A fitted model's guesses for real and hypothetical materials.

With ML-r²SCAN and r²SCAN+rVV10, we obtain for AuAgCaGeSe4 [C2] an ε_ionic of 6.8.
Calculations on bismuth selenide (BiSe2) [C2/m] with ML-r²SCAN and r²SCAN+rVV10 yield an ε_ionic of 33.5.
Calculations on nickel scandium oxide (Ni2Sc2O5) [Cmcm] with ML-r²SCAN+U and HSE06 yield an ε_ionic of 11.6.
With ML-r²SCAN and r²SCAN+rVV10, we obtain for MgSr2SbAs [Cmc2_1] an ε_ionic of 6.0.